Machine-learning estimates, not calculations

When a film of cubic TiRu(111) on hcp Os(0001) is calculated with ML-predicted r2SCAN+rVV10, the work of separation is 5 J m⁻².

When a film of rock-salt NdS(100) on tetragonal Nb₅Se₄(110) is calculated with ML-predicted r2SCAN+rVV10, the work of separation is 1 J m⁻².

When a film of TiSi₂(010) (Fddd) on trigonal SrMg₂Sb₂(101̄1) is calculated with ML-predicted r2SCAN+rVV10 (remark: this method failed a lab check: work of separation), the work of separation is 1.1 J m⁻².

When a film of hexagonal ZrNi₃(101̄1) on L12 VIr₃(100) is calculated with ML-predicted r2SCAN+rVV10, the work of separation is 5.9 J m⁻².

When a film of tetragonal NbAs(001) on Cu3Au-type PaIr₃(100) is calculated with ML-predicted r2SCAN+rVV10, the work of separation is 4.5 J m⁻².

We ran ML-predicted r2SCAN+rVV10 on a film of tetragonal Sn(110) on hexagonal Y₅Ge₃(101̄0) and found that its work of separation is 2.2 J m⁻².

When a film of tetragonal V₈N(100) on cubic BaSnO₃(110) is calculated with ML-predicted r2SCAN+rVV10 (remark: this method failed a lab check: work of separation), the work of separation is 4.1 J m⁻².

We ran ML-predicted r2SCAN+rVV10 on AgMg(110) on NbB(111) (CrB structure) (remark: this method has passed no lab check, and failed one on pairs that react) and found that its work of separation is 2.6 J m⁻².

When Cmcm SrSn(111) on P63/mmc Pm(0001) is calculated with ML-predicted r2SCAN+rVV10, the work of separation is 1.5 J m⁻².

When a film of hexagonal WC(101̄0) on L21 Co₂MnAl(110) is calculated with ML-predicted r2SCAN+rVV10, the work of separation is 4.6 J m⁻².

When a film of monoclinic Ni₅Ge₃(100) on tetragonal YPO₄(100) is calculated with ML-predicted r2SCAN+rVV10 (remark: this method failed a lab check: work of separation), the work of separation is 0.9 J m⁻².

When a film of orthorhombic HfSi(210) on fcc Au(100) is calculated with ML-predicted r2SCAN+rVV10, the work of separation is 2.8 J m⁻².

When a film of hexagonal Be(0001) on cubic LaSn₃(100) is calculated with ML-predicted r2SCAN+rVV10, the work of separation is 1.9 J m⁻².

When a film of hexagonal Ta₂GaC(0001) on cubic LuPd(111) is calculated with ML-predicted r2SCAN+rVV10, the work of separation is 3.6 J m⁻².

When a film of cubic CsCl(110) on tetragonal BaS₃(001) is calculated with ML-predicted r2SCAN+rVV10, the work of separation is 0.2 J m⁻².

We ran ML-predicted r2SCAN+rVV10 on Fm-3m ScSb(100) on C2/m CoGe(001) and found that its work of separation is 2.2 J m⁻².

We ran ML-predicted r2SCAN+rVV10 on a film of cubic YMg(110) on bcc Ta(100) and found that its work of separation is 2.7 J m⁻².

We ran ML-predicted r2SCAN+rVV10 on a film of cubic YbHg(110) on hexagonal YGa₂(0001) and found that its work of separation is 2.2 J m⁻².

When a film of hexagonal TaSi₂(101̄0) on cubic CsCl(110) is calculated with ML-predicted r2SCAN+rVV10 (remark: this method failed a lab check: work of separation), the work of separation is 0.8 J m⁻².

We ran ML-predicted r2SCAN+rVV10 on a film of hexagonal Ru(0001) on A15 Nb₃Au(100) and found that its work of separation is 4.9 J m⁻².

We ran ML-predicted r2SCAN+rVV10 on the AgMg(110)–MnP-structured PdSi(011) interface (remark: this method has passed no lab check, and failed one on pairs that react) and found that its work of separation is 2.2 J m⁻².

When the AgMg(110)–β-NaFeO2-structured LiGaO₂(100) interface is calculated with ML-predicted r2SCAN+rVV10 (remark: this method failed a lab check: a work of adhesion's change between two substrates), the work of separation is 1.7 J m⁻².

We ran ML-predicted r2SCAN+rVV10 on a film of orthorhombic BaPbO₃(001) on rhombohedral GeTe(112̄0) and found that its work of separation is 1.6 J m⁻².

When a film of monoclinic CuAl(112̄) on α-Ga(111) is calculated with ML-predicted r2SCAN+rVV10, the work of separation is 2.2 J m⁻².